Estimates, from a fitted model

Columns: ML-estimated Young's modulus E [GPa]; ML-estimated isotropic shear modulus [GPa]
Hf4TeSO4 is 162 66
Fe2S3 is 95 37.9
Zr5TiV4O22 is 132 49.4
Ge12Pt is 112 42.8
TiNbCCs is 66 25.1
Al3PSe3 is 66 26.1
Yb2MgSi1.5Ge0.5 is 104 42.5
YNi4.85Cu0.15 is 188 69
Ti0.95In0.05 is 121 46.2
Tb1.94Dy0.06Ir2O7 is 204 76
LuFe6.8Ga5.2 is 168 63
Ti6GaSiW6C7 is 331 132
Mo0.02Ti0.98N0.98 is 463 191
SiW2 is 351 133
RhB2 is 302 119
ZrCo5 is 189 68